Surrogate-model predictions

Compound & Method & Remark & Result \\
\hline
P42/mnm MnO2(110) on Fm-3m KCl(110) & ML-r²SCAN+rVV10 & - & interface separation energy 0.63 J/m^2 \\
Ti(0001) on SiC(10−10) (4H structure) & ML-r²SCAN+rVV10 & this method failed its lab check & work of interfacial separation per unit area 4.33 J/m^2 \\
Cu(111) deposited on TmIn3(110) & ML-r²SCAN+rVV10 & - & interface separation energy 2.29 J/m^2 \\
TiGe2(111) deposited on ScTaO4(110) & ML-r²SCAN+rVV10 & this method failed a lab check: work of separation & interface separation energy 0.57 J/m^2 \\
Sm(0001) deposited on PdSi(101) & ML-r²SCAN+rVV10 & - & interface separation energy 3.05 J/m^2 \\
SrNbO3(010) deposited on ScNi2(111) & ML-r²SCAN+rVV10 & - & interface separation energy 2.77 J/m^2 \\
YZn(111) deposited on Rb2P3(001) & ML-r²SCAN+rVV10 & this method failed a lab check: work of separation & interface separation energy 0.8 J/m^2 \\
Hf2S(0001) deposited on Nb2B3(111) & ML-r²SCAN+rVV10 & - & interface separation energy 4.05 J/m^2 \\
NbSe2(0001) deposited on KCl(100) & ML-r²SCAN+rVV10 & this method failed a lab check: work of separation & interface separation energy 0.26 J/m^2 \\
Pm-3m ThTe(110) on P-62m TaN(10-10) & ML-r²SCAN+rVV10 & - & interface separation energy 3.65 J/m^2 \\
TaN(11-20) [P-62m] deposited on ThGe(100) & ML-r²SCAN+rVV10 & - & interface separation energy 2.09 J/m^2 \\
Zr3GeO8(001) deposited on ScAlN2(010) [wurtzite (10-10)] & ML-r²SCAN+rVV10 & - & interface separation energy 2.09 J/m^2 \\
Nb(110)/B-terminated YB2(0001) (aluminium diboride type) interface & ML-r²SCAN+rVV10 & this method has passed no lab check, and failed one on pairs that react & work of interfacial separation per unit area 6.44 J/m^2 \\
TmIn3(110) deposited on PtSi(101) & ML-r²SCAN+rVV10 & - & interface separation energy 2.41 J/m^2 \\
Ge3N4(10-10) deposited on Ag3PO4(110) & ML-r²SCAN+rVV10 & - & interface separation energy 1.76 J/m^2 \\
Cr3C(010) deposited on Ta2N(0001) & ML-r²SCAN+rVV10 & - & interface separation energy 6.5 J/m^2 \\
LaRh2(110) deposited on ZrW2(110) & ML-r²SCAN+rVV10 & - & interface separation energy 5.04 J/m^2 \\
Ti2N(210) deposited on BaMg2Bi2(10-11) & ML-r²SCAN+rVV10 & this method failed a lab check: work of separation & interface separation energy 1.5 J/m^2 \\
MgGeAs2(001) deposited on Ba2SnO4(001) & ML-r²SCAN+rVV10 & - & interface separation energy 1.02 J/m^2 \\
I-4 ZnAl2Te4(100) on F-43m InP(100) & ML-r²SCAN+rVV10 & - & interface separation energy 1.31 J/m^2 \\
Fe2B(101) deposited on LaSeF(10-10) & ML-r²SCAN+rVV10 & this method failed a lab check: work of separation & interface separation energy 0.75 J/m^2 \\
GaP(100) deposited on AlAs(110) & ML-r²SCAN+rVV10 & - & interface separation energy 1.08 J/m^2 \\
Ni3Sn4(001) deposited on FeNi3(110) & ML-r²SCAN+rVV10 & - & interface separation energy 2.99 J/m^2 \\
ZrNi3(0001) deposited on YAlO3(110) & ML-r²SCAN+rVV10 & this method failed a lab check: work of separation & interface separation energy 1.96 J/m^2 \\
P63/mmc TaS2(0001) on F-43m ZnTe(111)A & ML-r²SCAN+rVV10 & this method failed a lab check: work of separation & interface separation energy 0.35 J/m^2 \\
TmIn3(110) deposited on ZrC(100) & ML-r²SCAN+rVV10 & - & interface separation energy 1.86 J/m^2 \\
SrF2(111) deposited on Pd3P2S8(0001) & ML-r²SCAN+rVV10 & - & interface separation energy 0.11 J/m^2 \\
P63/mmc Tb(0001) on Fm-3m Na2S(110) & ML-r²SCAN+rVV10 & this method failed a lab check: work of separation & interface separation energy 0.98 J/m^2 \\
RhSi(110) deposited on V3Sb(110) & ML-r²SCAN+rVV10 & - & interface separation energy 5.31 J/m^2 \\
TiGe2(010) deposited on MgBr2(0001) & ML-r²SCAN+rVV10 & this method failed a lab check: work of separation & interface separation energy 0.22 J/m^2 \\
SrRuO3(010) deposited on YN(100) & ML-r²SCAN+rVV10 & this method failed a lab check: work of separation & interface separation energy 1.8 J/m^2 \\
P63/mmc Mg(10-11) on I-4 ZnAl2Te4(100) & ML-r²SCAN+rVV10 & this method failed a lab check: work of separation & interface separation energy 0.75 J/m^2 \\